# Surrogate-model predictions for materials that may not exist

[ML-r²SCAN] Ag2 Ca3 Ge4 (C2/m): plasmonic quality factor −ε1/ε2 at 633 nm = 0.01